LaLuHfO5 in Cmcm by ML-DFT-r2SCAN -> mean lattice thermal conductivity with one isotope of each element at 300 K by the Boltzmann equation in r2SCAN 5.8 W/(m K)
SrCu₃O₄ in Cmmm, No. 65 by ML-DFT-HSE06 -> predicted band gap 2.78 eV
N-terminated diamond(100)/HfSi₂ interface by ML-DFT-r2SCAN -> interface energy 1.72 J/m²
Eu2Zn2As3 in C2/m by ML-DFT-r2SCAN -> energy of formation -0.98 eV per atom
In₀.₃₇₅Ga₀.₆₂₅As₀.₆₈₇₅Sb₀.₃₁₂₅/AlAsSb (87.5% Sb) heterojunction, pseudomorphic on InAs(110) by ML-HSE06+SOC (remark: this method failed a lab check) -> hole barrier from the first layer into the second 0.21 eV
BaCa₂Ce₂Y₄Ir₅Rh₁₀ in C2, No. 5 by ML-r²SCAN, from the Fermi surface -> mean plasma frequency 2.50 eV
NaAlSn5 in P3m1, (10-10) surface by ML-r²SCAN+rVV10 -> work function 3.96 eV
InMo₃N₅ in Cm, No. 8 by ML-DFT-r2SCAN -> energy of formation -0.40 eV per atom
a-Ag–B (46 at.% Ag and 54 at.% B, ρ = 2.437 g/cm³) by ML-r²SCAN+rVV10 (remark: a learned potential made the glass) -> Young's modulus 133 GPa
Al0.1875Ga0.8125As0.875P0.125/Ge0.875Sn0.125 on Si(110) by ML-HSE06+SOC (remark: this method failed a lab check) -> electron barrier from the first layer into the second -0.49 eV
Al(001) coating on NaTaO₃(001) by ML-r²SCAN+rVV10 with HSE06 band edges -> electron barrier -0.08 eV
ScH2 on Si(110), with segregated Zr by ML-r²SCAN with HSE06 band edges (remark: this method failed a lab check) -> electron barrier 0.31 eV
Ba₂Ca₄Mg₃N₆ in P2₁/m, No. 11 by ML-DFT-r2SCAN -> mean lattice thermal conductivity with one isotope of each element at 300 K by the Boltzmann equation in r2SCAN 2.73 W/(m K)
BaTaO₃ in Pm3̄m, No. 221, neutral O vacancy, O-rich chemical potentials by ML-DFT-r2SCAN -> defect formation energy 6.91 eV
AlP(001)/Ca₅Au₃ interface by ML-DFT-r2SCAN -> interface energy -0.27 J/m²
a-Ta–Ge–As–Se (9 at.% Ta, 8 at.% Ge, 27 at.% As and 56 at.% Se) by ML-DFT-HSE06 (remark: a learned potential made the glass) -> predicted gap without tail states 2.12 eV